Estimates, from a fitted model

For each compound: ML-estimated volume modulus [GPa]; ML-estimated Debye temperature [K]; ML-estimated room-temperature thermal conductivity [W/(cm K)]; ML-estimated volume per atom [Å³ per atom]; ML-estimated melting point [K]
Mn4Sb2O9 is 148, 461, 0.0456, 11.76, 1747
Ca₁.₀₁Sn₁.₀₁Fe₀.₀₁Si₀.₂₉₄Hf₀.₆₈₆O₅ is 147, 458, 0.0215, 12.56, 2030
Ta₆CrGaC₄ is 264, 409, 0.118, 12.74, 2588
GdN₂ is 151, 408, 0.081, 12.55, 1869
Eu₂FeAsW₂O₁₂ is 116, 355, 0.0238, 12.74, 1485
Cs₃PO₄ (cesium phosphate) is 32.1, 189, 0.0084, 21.6, 1201
monoclinic Cs₃PH₂Li₂O₁₀ (P2₁/c) is 27.4, 219, 0.0064, 15.75, 718
Zn₂C is 142, 506, 0.136, 11.80, 1444
Pr₂Ti₂O₇ (praseodymium titanate) is 169, 500, 0.0176, 12.41, 1980
Nd₂V₂Bi₂O₁₁ is 90, 330, 0.0169, 14.44, 1519
CaCoNiAs₂ is 71, 284, 0.162, 16.57, 1307
YbHf is 46.1, 162, 0.246, 28.5, 1515
Sr₄Sb₂WO₁₂ is 128, 425, 0.0156, 13.17, 1911
W₆Zr is 268, 341, 0.73, 16.61, 3061
Pb2OSeO3 is 37.2, 189, 0.0101, 17.50, 1007
Pr₂Ca₃Si₃O₁₂ is 122, 530, 0.0236, 12.76, 1963
La₂Zn₃P₂Se₃O₁₇ is 67, 348, 0.0144, 13.52, 1223
Mo4Ga20.76S0.24 is 85, 257, 0.081, 17.67, 929
SmGaO₃ is 185, 513, 0.061, 11.34, 2025
Te₀.₉Se₀.₁ is 20.3, 152, 0.0125, 32.7, 667
K7NbN4 is 33.8, 259, 0.0152, 22.3, 990
tetragonal LaSb₂Ga (P4/nmm) is 64, 240, 0.104, 27.5, 1326
Ba₂SrSeO₆ is 111, 380, 0.0174, 15.01, 1874
Ba4F6O is 58, 265, 0.0196, 19.89, 1630